Machine-learning estimates, not calculations

surrogate r2SCAN+rVV10 gives Pb(001) on CoSi2(110) (fluorite structure) (remark: this method has passed no lab check, and failed one on pairs that react) a reversible work per unit area to separate the interface into two free surfaces of 1.5 J m-2.
surrogate r2SCAN+rVV10 gives Ta(111) (Im-3m)/CuGaSe2(110) (I-42d) (remark: this method failed a lab check: work of separation) a work per unit area to separate the interface into two free surfaces of 2.9 J m-2.
surrogate r2SCAN+rVV10 gives HfRu(100) (Pm-3m)/CdSe(10-10) (P63mc) (remark: this method failed a lab check: work of separation) a work per unit area to separate the interface into two free surfaces of 1.9 J m-2.
surrogate r2SCAN+rVV10 predicts that Cd(0001) on GaPO4(01−12) (berlinite structure) (remark: this method failed a lab check: a work of adhesion's change between two substrates) has a reversible work per unit area to separate the interface into two free surfaces of 0.3 J m-2.
surrogate r2SCAN+rVV10 gives Rh(111) (Fm-3m)/ZrO2(001) (P42/nmc) (remark: this method failed a lab check: work of separation) a work per unit area to separate the interface into two free surfaces of 1.4 J m-2.
surrogate r2SCAN+rVV10 predicts that Pnma CoB(110) on Fd-3m MgAl2O4(110) (remark: this method failed a lab check: work of separation) has a work per unit area to separate the interface into two free surfaces of 1.5 J m-2.
surrogate r2SCAN+rVV10 predicts that P63/mmc Mg(0001) on R-3c LaAlO3(11-20) (remark: this method failed a lab check: work of separation) has a work per unit area to separate the interface into two free surfaces of 0.9 J m-2.
surrogate r2SCAN+rVV10 predicts that PbS(111) (Fm-3m)/TlAgTe(001) (Pnma) has a work per unit area to separate the interface into two free surfaces of 0.6 J m-2.
surrogate r2SCAN+rVV10 gives Mg3NF3(100) (Pm-3m)/PtAs2(100) (Pa-3) a work per unit area to separate the interface into two free surfaces of 0.9 J m-2.
surrogate r2SCAN+rVV10 gives RuO2(110) (P42/mnm)/MgPd(100) (Pm-3m) a work per unit area to separate the interface into two free surfaces of 3.6 J m-2.
surrogate r2SCAN+rVV10 predicts that YPt3(100) (Pm-3m)/TiSe2(0001) (P-3m1) has a work per unit area to separate the interface into two free surfaces of 1.5 J m-2.
surrogate r2SCAN+rVV10 predicts that VN(100) (Fm-3m)/NaAlF4(010) (Cmcm) (remark: this method failed a lab check: work of separation) has a work per unit area to separate the interface into two free surfaces of 0.3 J m-2.
surrogate r2SCAN+rVV10 predicts that La2O3(0001) (P-3m1)/NaInSe2(10-11) (R-3m) has a work per unit area to separate the interface into two free surfaces of 0.6 J m-2.
surrogate r2SCAN+rVV10 gives HfGe2(010) (Cmcm)/RuGe(100) (P213) (remark: this method failed a lab check: work of separation) a work per unit area to separate the interface into two free surfaces of 3.1 J m-2.
surrogate r2SCAN+rVV10 gives Fd-3m LiZn(111) on P-3m1 Co2AlSi2(01-11) a work per unit area to separate the interface into two free surfaces of 1.9 J m-2.
surrogate r2SCAN+rVV10 gives Cs2O(10-14) (R-3m)/MnO2(100) (P42/mnm) a work per unit area to separate the interface into two free surfaces of 0.9 J m-2.
surrogate r2SCAN+rVV10 gives Ce(111) on Ti-ended PbTiO3(100) (tetragonal perovskite structure) (remark: this method failed a lab check: a work of adhesion's change between two substrates) a reversible work per unit area to separate the interface into two free surfaces of 2.4 J m-2.
surrogate r2SCAN+rVV10 predicts that BaSe3(100) (P-421m)/C(111) (Fd-3m) has a work per unit area to separate the interface into two free surfaces of 1.4 J m-2.
surrogate r2SCAN+rVV10 predicts that Ni3Si(100) (Pm-3m)/LaBi(100) (Fm-3m) has a work per unit area to separate the interface into two free surfaces of 2.5 J m-2.
surrogate r2SCAN+rVV10 predicts that ScSe(100) (Fm-3m)/CuPN2(101) (I-42d) (remark: this method failed a lab check: work of separation) has a work per unit area to separate the interface into two free surfaces of 2.3 J m-2.
surrogate r2SCAN+rVV10 gives YCo5(0001) (P6/mmm)/MnSb(10-10) (P63/mmc) a work per unit area to separate the interface into two free surfaces of 2.8 J m-2.
surrogate r2SCAN+rVV10 gives Ti(0001) (P63/mmc)/Ru(10-11) (P63/mmc) a work per unit area to separate the interface into two free surfaces of 6.4 J m-2.
surrogate r2SCAN+rVV10 gives P-6m2 TaN(11-20) on Pnma LaBO3(100) (remark: this method failed a lab check: work of separation) a work per unit area to separate the interface into two free surfaces of 1.8 J m-2.
surrogate r2SCAN+rVV10 gives ZrRu(100) (Pm-3m)/Na2Se(111) (Fm-3m) (remark: this method failed a lab check: work of separation) a work per unit area to separate the interface into two free surfaces of 1 J m-2.
surrogate r2SCAN+rVV10 gives Nb3Te4(10-10) (P63/m)/Ir3Si(001) (I4/mcm) a work per unit area to separate the interface into two free surfaces of 2.3 J m-2.
surrogate r2SCAN+rVV10 predicts that Nb3Ge(100) (Pm-3n)/Sb2Te3(0001) (R-3m) (remark: this method failed a lab check: work of separation) has a work per unit area to separate the interface into two free surfaces of 2.3 J m-2.
surrogate r2SCAN+rVV10 predicts that CrB(010) (Cmcm)/NaI(100) (Fm-3m) (remark: this method failed a lab check: work of separation) has a work per unit area to separate the interface into two free surfaces of 0.7 J m-2.
surrogate r2SCAN+rVV10 gives P42/nmc Nb4O5(100) on R-3m AgInO2(01-12) (remark: this method failed a lab check: work of separation) a work per unit area to separate the interface into two free surfaces of 2.4 J m-2.
surrogate r2SCAN+rVV10 gives F-43m BAs(110) on R-3m Tl2O(0001) a work per unit area to separate the interface into two free surfaces of 0.3 J m-2.
surrogate r2SCAN+rVV10 predicts that Pnma NiSi(111) on P63/mmc Hf(10-10) has a work per unit area to separate the interface into two free surfaces of 4.3 J m-2.
surrogate r2SCAN+rVV10 gives Pt2Ge(10-11) (P-62m)/V(100) (Im-3m) a work per unit area to separate the interface into two free surfaces of 4.8 J m-2.
surrogate r2SCAN+rVV10 gives I4/m Ti5Se4(110) on I4/mmm WSi2(001) a work per unit area to separate the interface into two free surfaces of 1.4 J m-2.